Estimated by a model fitted to DFT

Crystal, Theory, Remark, W_sep [J/m^2]
Pm-3m SrMg (110) deposited on Pnma SrY2O4 (100), ML-predicted r²SCAN+rVV10, this method failed a lab check: work of separation, 1.05
P4/mmm TiAl (101) deposited on P41212 SiO2 (100), ML-predicted r²SCAN+rVV10, this method failed a lab check: work of separation, 2.63
Pnma Ni2Si (001) deposited on I-42d CuBSe2 (101), ML-predicted r²SCAN+rVV10, this method failed a lab check: work of separation, 2.1
Pm-3m ThRh3 (110) deposited on Fd-3m ZnAl2O4 (110), ML-predicted r²SCAN+rVV10, this method failed a lab check: work of separation, 2.03
P63/mmc Tl (10-11) deposited on Ccce AuSn4 (010), ML-predicted r²SCAN+rVV10, -, 0.77
Fm-3m LaSe (100) deposited on P4/nmm TaMoN (001), ML-predicted r²SCAN+rVV10, -, 1.2
Fm-3m LiI (100) deposited on R-3m SrNiF6 (11-20), ML-predicted r²SCAN+rVV10, -, 0.73
P42/mnm CoGa3 (100) deposited on P63/mmc BaAgP (10-10), ML-predicted r²SCAN+rVV10, this method failed a lab check: work of separation, 1.39
Pnma Pt2Ge3(100) on I-4 Ni3P(110), ML-predicted r²SCAN+rVV10, -, 2.51
P63/mmc Zn (0001) deposited on P42/mnm CrO2 (101), ML-predicted r²SCAN+rVV10, -, 1.76
Pnma HfSi (210) deposited on R-3 MgTiO3 (01-12), ML-predicted r²SCAN+rVV10, this method failed a lab check: work of separation, 1.81
P63/mmc Os(0001) on Fddd RuAl2(001), ML-predicted r²SCAN+rVV10, this method failed a lab check: work of separation, 4.92
Fe (110) coating on KCl (110), ML-predicted r²SCAN+rVV10, this method failed a lab check: a work of adhesion's change between two substrates, 0.63
F-43m YNiBi (100) deposited on F-43m TbNiSb (110), ML-predicted r²SCAN+rVV10, -, 2.01
I41/amd Sn(110) on Imma Zn2SnO4(100) [spinel (110)], ML-predicted r²SCAN+rVV10, this method failed a lab check: work of separation, 1.47
P4/mmm CoPt(001) on Fm-3m AgCl(100), ML-predicted r²SCAN+rVV10, this method failed a lab check: work of separation, 1.34
Al3Sc(111) on SiO2(0001) (quartz structure), ML-predicted r²SCAN+rVV10, this method failed a lab check: a work of adhesion's change between two substrates, 0.3
Li (110) coating on MoSi2 (101), ML-predicted r²SCAN+rVV10, "this method has passed no lab check, and failed one on pairs that react", 2.31
P-6m2 TaN (10-11) deposited on Pmc21 AlGaN2 (010) [wurtzite (10-10)], ML-predicted r²SCAN+rVV10, this method failed a lab check: work of separation, 3.01
Pm-3m VTc (100) deposited on I4/mcm CoSn2 (100), ML-predicted r²SCAN+rVV10, -, 3.3
I4/mmm Ca4Sb2O(001) on Fm-3m RbBr(100), ML-predicted r²SCAN+rVV10, -, 0.57
Pm-3n Mo3Ga (100) deposited on F-43m NiMnSb (111), ML-predicted r²SCAN+rVV10, -, 3.8
R-3m KErS2 (10-14) deposited on Fm-3m Rb2Se (110), ML-predicted r²SCAN+rVV10, -, 0.39
R32 Ni3S2(21-31) on Pm-3m Na3OCl(110), ML-predicted r²SCAN+rVV10, this method failed a lab check: work of separation, 0.54
C2/c ZrMo2O8 (20-1) deposited on P21/m PbTi3O7 (001), ML-predicted r²SCAN+rVV10, -, 1.33
Fm-3m Mg2Si (111) deposited on P-3m1 BaMg2P2 (0001), ML-predicted r²SCAN+rVV10, -, 1.68
Pm-3m LiTl (100) deposited on R-3m B (01-12), ML-predicted r²SCAN+rVV10, this method failed a lab check: work of separation, 2.31
Pm-3m ZrRh3 (100) deposited on P21/c NdS2 (100), ML-predicted r²SCAN+rVV10, this method failed a lab check: work of separation, 2.91
I4/mcm Ta2B(001) on Im-3m V(100), ML-predicted r²SCAN+rVV10, -, 5.18
P4/nmm PrOCl (001) deposited on P42/nmc HgI2 (001), ML-predicted r²SCAN+rVV10, -, 0.19
Im-3m Mo(111) on Fd-3m LaRh2(100), ML-predicted r²SCAN+rVV10, -, 3.93
Pm-3m ZrRh3(100) on Amm2 KNbO3(010), ML-predicted r²SCAN+rVV10, this method failed a lab check: work of separation, 1.61